Estimated by a model fitted to DFT

monoclinic CaGa4O7(100) deposited on trigonal SrSb2O6(11-20); estimated r2SCAN+rVV10; work of separation: 1.79 J/m²
A15 Nb3Au(110) deposited on orthorhombic GdAlO3(001); estimated r2SCAN+rVV10 (remark: this method failed a lab check: work of separation); work of separation: 2.44 J/m²
fcc Pt(111) deposited on hexagonal Sc5Ge3(10-10); estimated r2SCAN+rVV10; work of separation: 4.93 J/m²
Cmcm Pd3S(111) on Fm-3m Au(111); estimated r2SCAN+rVV10; work of separation: 2.59 J/m²
hexagonal SrPd5(11-21) deposited on chalcopyrite MgGeAs2(110); estimated r2SCAN+rVV10 (remark: this method failed a lab check: work of separation); work of separation: 2.18 J/m²
P63/mmc Er(0001) on P4132 Mo3Al2C(110); estimated r2SCAN+rVV10; work of separation: 3.66 J/m²
rhombohedral Bi2Se3(0001) deposited on trigonal BaMg2Bi2(0001); estimated r2SCAN+rVV10; work of separation: 0.41 J/m²
hexagonal Ru2B3(10-11) deposited on orthorhombic NiGe(001); estimated r2SCAN+rVV10; work of separation: 3.01 J/m²